Surrogate-model predictions.

Formula & Functional & Remark & Unrelaxed work of separation [J/m²] \\
\hline
a-SiO$_2$ covered by Co$_3$Pd & ML-r²SCAN & a learned potential made the glass & 0.61 \\
a-HfSiO$_4$ covered by largely disordered CuNb & ML-r²SCAN & a learned potential made the glass & 2.07 \\